Machine-learning estimates, not calculations

the Ru2Si (001) (Pnma)/CoS2 (100) (Pa-3) interface was studied in ML-estimated r2SCAN+rVV10, where its W_sep equals 2.58 J m⁻². the Mo (110) (Im-3m)/HfMo2 (111) (Fd-3m) interface was studied in ML-estimated r2SCAN+rVV10, where its W_sep equals 5.74 J m⁻². the LaBi (100) (Fm-3m)/Mo3Si (100) (Pm-3n) interface was studied in ML-estimated r2SCAN+rVV10, where its W_sep equals 2.47 J m⁻². Within ML-estimated r2SCAN+rVV10, Im-3m Mo(100) on Fm-3m Yb(100) is found to have a W_sep of 2.35 J m⁻². Within ML-estimated r2SCAN+rVV10, Fd-3m LiZn(111) on Pmn21 Cu2CdGeS4(010) (remark: this method failed a lab check: work of separation) is found to have a W_sep of 0.92 J m⁻². the ZnAl2Se4 (100) (I-4)/Cu2HgGeS4 (001) (I-42m) interface was studied in ML-estimated r2SCAN+rVV10, where its W_sep equals 0.28 J m⁻². Within ML-estimated r2SCAN+rVV10, Cu (111) bonded to Si3N4 (10−10) (α-silicon nitride structure) (remark: this method failed its lab check) is found to have a W_sep of 2.09 J m⁻². the GeAsSe (001) (Pnna)/HoN (100) (Fm-3m) interface was studied in ML-estimated r2SCAN+rVV10, where its W_sep equals 0.44 J m⁻². Within ML-estimated r2SCAN+rVV10, the In (110) (I4/mmm)/BaMg2Sb2 (0001) (P-3m1) interface (remark: this method failed a lab check: work of separation) is found to have a W_sep of 0.69 J m⁻². Within ML-estimated r2SCAN+rVV10, the Mo3Si (110) (Pm-3n)/V (110) (Im-3m) interface is found to have a W_sep of 5.34 J m⁻². the MgAu (100) (Pm-3m)/FeAl6 (001) (Cmcm) interface was studied in ML-estimated r2SCAN+rVV10, where its W_sep equals 2.48 J m⁻². the NiGe (011) (Pnma)/PrNbO4 (22-1) (C2/c) interface was studied in ML-estimated r2SCAN+rVV10 (remark: this method failed a lab check: work of separation), where its W_sep equals 0.95 J m⁻².